Estimated by a model fitted to DFT

Formula & Method & Interfacial work of separation [J/m²] \\
\hline
SnTe(110)/Ge(110) junction & ML-predicted r2SCAN+rVV10 & 0.8 \\
Rb2Se(110)/CdTe(110) junction & ML-predicted r2SCAN+rVV10 & 0.5 \\